Estimates, from a fitted model

# ML-estimated band gap [eV]; ML-estimated Youngs modulus [GPa]
Cs2Na2GeS4 | 3.34, 23
Ge₀.₂Te₀.₁₉Pb₀.₈S₀.₈₁ | 0.96, 45
AgAsS₁₀Sc₂ | 1.99, 42
MnO₈Te₂V | 2.09, 90
Ca₀.₁₂Sr₀.₈₈Fe₃As₃O₁₃ | 2.26, 110
VIr0.75Fe0.25O4 | 1.08, 160
TbOF (space group P4/nmm) | 6.31, 170
GdAg₃S₁.₈Se₁.₂ | 1.49, 53